Approximate values from a learned model for real and hypothetical materials (not simulated directly).

[ML-DFT (r2SCAN)] La3Y4Ga4 [Immm]: modulus of rigidity = 26.0 GPa
[ML-DFT (r2SCAN)] Zr₂ZnPt [Amm2, No. 38]: modulus of rigidity = 47.8 GPa
[ML-DFT (r2SCAN)] Sr₄Y₄Ag₈IrAu [R-3m, No. 166]: modulus of rigidity = 19.6 GPa
[ML-r2SCAN+rVV10] NH4CH2O2N [Ibam]: modulus of rigidity = 10.3 GPa
[ML-r2SCAN+rVV10] Tl4SnS3 [P4/ncc]: modulus of rigidity = 12.0 GPa
[ML-r2SCAN+rVV10] ScBi₂As [I4/m, No. 87]: modulus of rigidity = 16.1 GPa
[ML-DFT (r2SCAN)] YNi2Zn [R-3m]: modulus of rigidity = 46.6 GPa
[ML-r2SCAN+U] CaNb₂O₄ [I4₁/a, No. 88]: modulus of rigidity = 50 GPa
[ML-DFT (r2SCAN)] RbNbB₂O₆ [Pna2₁, No. 33]: modulus of rigidity = 24.4 GPa
[ML-r2SCAN+rVV10] Cs₂NaMoO₃F₃ [R3, No. 146]: modulus of rigidity = 19.1 GPa
[ML-DFT (r2SCAN)] Rh₆CuPd₃Ge₂ [Cmmm, No. 65]: modulus of rigidity = 70 GPa
[ML-DFT (r2SCAN)] BeCu4ZnO8 [I-4m2]: modulus of rigidity = 67 GPa
[ML-DFT (r2SCAN)] Ce3Zn4Ni8Pd3 [P2/m]: modulus of rigidity = 55 GPa
[ML-DFT (PBEsol)] Ca2Rh3P [R-3m]: modulus of rigidity = 57 GPa
[ML-r2SCAN+rVV10] La₅Sb₄F [I4, No. 79]: modulus of rigidity = 30.7 GPa
[ML-r2SCAN+U+rVV10] Ni2GeTc2TeO14 [P-31c]: modulus of rigidity = 40.9 GPa